CrCs2Cl [Cmcm, orthorhombic] was studied in ML-r2SCAN+rVV10, where its mean imaginary part of the interband dielectric function from 800 to 2500 nm equals 2.
Tm3Ni6Bi3Se19 [I-4] was studied in ML-r²SCAN, where its mean imaginary part of the interband dielectric function from 800 to 2500 nm equals 14.
Ba3Cu3Si2Rh4 [Pmmn, orthorhombic] was studied in ML-r²SCAN, where its mean imaginary part of the interband dielectric function from 800 to 2500 nm equals 27.
GaNiTiMg [F-43m, cubic] was studied in ML-r²SCAN, where its mean imaginary part of the interband dielectric function from 800 to 2500 nm equals 28.
Pt2ZrSr [P21/m, monoclinic] was studied in ML-r²SCAN, where its mean imaginary part of the interband dielectric function from 800 to 2500 nm equals 28.
Zr2B3Si4 [P21/c] was studied in ML-r²SCAN, where its mean imaginary part of the interband dielectric function from 800 to 2500 nm equals 34.
AgMg2Ca3 [Cmmm, orthorhombic] was studied in ML-r²SCAN, where its mean imaginary part of the interband dielectric function from 800 to 2500 nm equals 13.
GaRuU2 [P4/mmm, tetragonal] was studied in ML-r²SCAN, where its mean imaginary part of the interband dielectric function from 800 to 2500 nm equals 53.
Within ML-r²SCAN, Sn6NiCa2 [R3, rhombohedral] is found to have a mean imaginary part of the interband dielectric function from 800 to 2500 nm of 60.
Within ML-r²SCAN, Ta2Rh3Ga [P-3m1] is found to have a mean imaginary part of the interband dielectric function from 800 to 2500 nm of 40.
GaFeP2 [Pmn21, orthorhombic] was studied in ML-r²SCAN, where its mean imaginary part of the interband dielectric function from 800 to 2500 nm equals 14.
Within ML-r2SCAN+rVV10, Tb2S2As [P4/mbm, tetragonal] is found to have a mean imaginary part of the interband dielectric function from 800 to 2500 nm of 6.
MoGe [Pnma, orthorhombic] was studied in ML-r²SCAN, where its mean imaginary part of the interband dielectric function from 800 to 2500 nm equals 37.
Within ML-r²SCAN, Nb2AgZnIn [P21/m] is found to have a mean imaginary part of the interband dielectric function from 800 to 2500 nm of 38.
Within ML-r²SCAN, W7Mn4Ta29 [Amm2, orthorhombic] is found to have a mean imaginary part of the interband dielectric function from 800 to 2500 nm of 49.
SnMn7O12 [Pa-3, cubic] was studied in ML-r2SCAN+U, where its mean imaginary part of the interband dielectric function from 800 to 2500 nm equals 8.
Sm3Cu4Ge4 [Immm] was studied in ML-r²SCAN, where its mean imaginary part of the interband dielectric function from 800 to 2500 nm equals 20.
Within ML-r²SCAN, Ni3Se2 [R-3m] is found to have a mean imaginary part of the interband dielectric function from 800 to 2500 nm of 38.
Within ML-r²SCAN, Cu21Zn7Si4 [Fm-3m, cubic] is found to have a mean imaginary part of the interband dielectric function from 800 to 2500 nm of 57.
FeZrSrP2 [I-4m2, tetragonal] was studied in ML-r²SCAN, where its mean imaginary part of the interband dielectric function from 800 to 2500 nm equals 15.
TaTcB4 [P6/mmm, hexagonal] was studied in ML-r²SCAN, where its mean imaginary part of the interband dielectric function from 800 to 2500 nm equals 44.
Within ML-r²SCAN, Sc2AuMn [Fm-3m, cubic] is found to have a mean imaginary part of the interband dielectric function from 800 to 2500 nm of 21.
CaRaP [Pnma, orthorhombic] was studied in ML-r²SCAN, where its mean imaginary part of the interband dielectric function from 800 to 2500 nm equals 5.
Within ML-r²SCAN, In6AgAl2 [P-3m1, trigonal] is found to have a mean imaginary part of the interband dielectric function from 800 to 2500 nm of 87.
Within ML-r²SCAN, AlMn4Zr5 [Pmmm, orthorhombic] is found to have a mean imaginary part of the interband dielectric function from 800 to 2500 nm of 45.
Within ML-r²SCAN, Zn2Al3Ca2Sr3 [Pnma, orthorhombic] is found to have a mean imaginary part of the interband dielectric function from 800 to 2500 nm of 32.
Within ML-r²SCAN, Zr4PN2O [P-6m2] is found to have a mean imaginary part of the interband dielectric function from 800 to 2500 nm of 35.
DyCoPd [Pnma] was studied in ML-r²SCAN, where its mean imaginary part of the interband dielectric function from 800 to 2500 nm equals 38.
Within ML-r²SCAN, Cu13S3 [Fd-3m, cubic] is found to have a mean imaginary part of the interband dielectric function from 800 to 2500 nm of 30.
Within ML-r²SCAN, Nb2Ir3Pd3 [Pmmm] is found to have a mean imaginary part of the interband dielectric function from 800 to 2500 nm of 39.
Ca3SbSe2 [I4mm, tetragonal] was studied in ML-r2SCAN+rVV10, where its mean imaginary part of the interband dielectric function from 800 to 2500 nm equals 4.
Within ML-r²SCAN, GaAg4Sb [F-43m, cubic] is found to have a mean imaginary part of the interband dielectric function from 800 to 2500 nm of 50.